Estimates from a network trained on simulations for possibly hypothetical materials (not calculations):

ML-r2SCAN run on AlGaZr2Ca in I-4m2 finished: E-modulus = 90 GPa
ML-r2SCAN run on VCoO4 in C2/m finished: E-modulus = 234 GPa
ML-r2SCAN run on ScMg2BiO6 in R3 finished: E-modulus = 217 GPa
ML-r2SCAN run on Zn23La6 in Fm-3m finished: E-modulus = 101 GPa
ML-r2SCAN+D4 run on Be27PoS26 in R3m finished: E-modulus = 163 GPa
ML-r2SCAN+U run on Ni2AgAsO6 in R3 finished: E-modulus = 193 GPa
ML-r2SCAN run on W2Y3Na3O12 in Ia-3d finished: E-modulus = 136 GPa
ML-r2SCAN run on ZnSb2O9P2 in P212121 finished: E-modulus = 58 GPa
ML-r2SCAN+rVV10 run on Ti24S25 in C2 finished: E-modulus = 229 GPa
ML-r2SCAN run on CoGeS in P21/c finished: E-modulus = 260 GPa
ML-r2SCAN run on ZnLa3N3 in P4/mmm finished: E-modulus = 158 GPa
ML-r2SCAN+rVV10 run on MgZnBe2S4 in I-4 finished: E-modulus = 106 GPa